SnAs3 (space group Imm2), (010) surface | ML-DFT (r2SCAN) | NH3 adsorption energy using the regularized-restored SCAN (r²SCAN) functional: -0.58 eV
CaTl8Cd6F22 (space group #2) | ML-hybrid DFT (HSE06) | electronic part of the relative permittivity (εel): 3.00
Zn2ZrAl (space group #139) | ML-DFT (r2SCAN) | Drude plasma energy ħΩ_p: 4.85 eV
AlSb/CdTe0.875S0.125 heterojunction, coherently strained to (001)-oriented CdTe | ML-HSE06+SOC (remark: this method failed a lab check) | conduction-band offset (CdS0.125Te0.875 minus AlSb): -0.55 eV
MgSc2O4 (space group #227), (2 1 0) surface | ML-DFT (r2SCAN) | specific surface energy: 1.64 J/m²
Ti11SnN11 (space group #123), (1 0 1) surface | ML-DFT (PBEsol) | specific surface energy: 1.34 J/m²
cuprous ferrite (CuFeO2) (space group #166), (01-12) surface | an ML model of the study of adsorption in HSE06+D4 (starting from r2SCAN's structures) | OH adsorption energy (HSE06+D4): 1.04 eV
PbSnO3/BaTi0.25Ge0.75O3 on KNbO3(001) | an ML model of a dielectric-dependent hybrid+SOC (remark: this method failed a lab check) | conduction-band offset (BaTi0.25Ge0.75O3 minus PbSnO3): -0.37 eV
In2Er3Te6 (space group #12) | ML-DFT (r2SCAN) | bulk resistivity at room temperature: 79 micro-ohm cm
a-Hf25.3Sr8.4Lu2.9O63.4 | ML-r2SCAN+rVV10 (remark: a learned potential made the glass) | elastic modulus (E): 114 GPa
Cd2NiO4 (space group I41/a), Cd and Ni on each other's sites, charge: 0 | ML-DFT (r2SCAN) | energy cost of swapping two nearby atoms: 2.50 eV
stack of two AlSiTe3 monolayers | ML-r2SCAN+rVV10 (remark: this method failed a lab check) | separation energy per unit area: 0.246 J/m²